- LaMo on amorphous Al2O3: ML-r2SCAN (remark: a learned potential made the glass; this method failed a lab check) effective work function (EWF) 3.4 eV
- Y on amorphous Al2O3: ML-r2SCAN (remark: a learned potential made the glass; this method failed a lab check) effective work function (EWF) 3.4 eV
- In0.3125Al0.6875N/In0.125Al0.1875Ga0.6875N on AlN(0001): ML-HSE06 with spin–orbit coupling (remark: this method failed a lab check) VBO (first layer − the second layer) 0.0 eV
- In$_{0.0625}$Ga$_{0.9375}$As$_{0.875}$P$_{0.125}$/In$_{0.625}$Al$_{0.375}$As$_{0.8125}$Sb$_{0.1875}$ on InAs$_{0.8125}$Sb$_{0.1875}$(001): ML-HSE06 with spin–orbit coupling (remark: this method failed a lab check) VBO (first layer − the second layer) 0.3 eV
- LiBiTe$_{2}$ [R$\bar{3}$m, no. 166]: ML-HSE06 high-frequency relative permittivity 15
- BaTm$_{2}$Sb$_{2}$PtS$_{8}$ [P$\bar{1}$, no. 2]: ML-r²SCAN+rVV10 bulk modulus K 41 GPa
- CaSn$_{0.25}$Ti$_{0.75}$O$_{3}$/PbHf$_{0.25}$Ti$_{0.75}$O$_{3}$ on CaSn$_{0.25}$Ti$_{0.75}$O$_{3}$(001): an ML model of a dielectric-dependent hybrid with spin–orbit coupling (remark: this method failed a lab check) CBO (second layer − the first layer) -0.4 eV
- Cs$_{2}$Ca$_{3}$Cu$_{13}$Sb$_{2}$P$_{6}$ [Fm$\bar{3}$m, no. 225]: ML-r2SCAN modulus of rigidity 33 GPa
- Mg$_{19}$Zn$_{2}$In$_{6}$N$_{7}$ [I$\bar{4}$m2, no. 119], interchange of one Mg atom and one In atom, charge: 0: ML-r2SCAN E$_{f}$ (close antisite pair) 1.0 eV
- Nb(110) on Si2N2O(110) (sinoite structure): ML-r²SCAN+rVV10 (remark: this method failed a lab check) interface separation energy 2.5 J/m2
- Bi$_{24}$Sb$_{2}$O$_{41}$ [P222, no. 16], interstitial H atom: ML-r²SCAN with HSE06 band edges (remark: further charges may be stable) (+/0) defect level above the top of the valence band 2.7 eV
- Ge$_{7}$Cl$_{2}$F$_{12}$ [I2$_{1}$3, no. 199]: ML-r2SCAN average electron effective mass 2.0 m_e